Predictions of a model fitted to DFT (not simulated directly).

When the junction between In$_x$Al$_{1-x}$P (x = 0.6875) and Hg$_{0.125}$Zn$_{0.875}$S$_{0.25}$Se$_{0.75}$, (001) orientation, at the in-plane lattice constant of GaAs is calculated with ML-HSE06+SOC (remark: this method failed a lab check), the ΔE$_v$ (In$_{0.6875}$Al$_{0.3125}$P relative to Hg$_{0.125}$Zn$_{0.875}$S$_{0.25}$Se$_{0.75}$) is 0.30 eV.
We ran ML-HSE06+SOC on the junction between AlSb and In$_{0.5}$Ga$_{0.5}$As$_{0.9375}$Sb$_{0.0625}$, (001) orientation, at the in-plane lattice constant of GaSb (remark: this method failed a lab check) and found that its ΔE$_v$ (AlSb relative to In$_{0.5}$Ga$_{0.5}$As$_{0.9375}$Sb$_{0.0625}$) is -0.03 eV.
We ran ML-HSE06+SOC on the junction between In$_x$Al$_{1-x}$As (x = 0.625) and GaAs$_{1-x}$P$_x$ (x = 0.1875), (110) orientation, at the in-plane lattice constant of In$_{0.25}$Ga$_{0.75}$As (remark: this method failed a lab check) and found that its ΔE$_v$ (In$_{0.625}$Al$_{0.375}$As relative to GaAs$_{0.8125}$P$_{0.1875}$) is -0.02 eV.
When the junction between Si$_{1-x}$Ge$_x$ (x = 0.25) and Ge$_{1-x}$Sn$_x$ (x = 0.03125), (110) orientation, at the in-plane lattice constant of Ge is calculated with ML-HSE06+SOC (remark: this method failed a lab check), the ΔE$_v$ (Si$_{0.75}$Ge$_{0.25}$ relative to Ge$_{0.96875}$Sn$_{0.03125}$) is -0.52 eV.